Estimates, from a fitted model

Columns: ML-estimated bulk modulus [gigapascals]; ML-estimated Debye temperature [K]; ML-estimated atomic volume [Å³]
orthorhombic Nb1 Ni1 Sb4 [Pmn21, no. 31]: 98 279 21.7
rhombohedral LiNi0.3Al0.2Co0.495Mn0.005O2 [R-3m, no. 166]: 148 626 8.25
Al3 Co2: 150 602 13.11
C1 Hf4 Ho2 N6: 217 488 12.39
Ag1 Ca1 F7 Mg2: 79 426 12.54
S3 Sc1 Tm1: 79 313 21.0
Ga1 Mo1 O4: 184 586 11.10
Cs1 Ga2: 27.4 189 30.9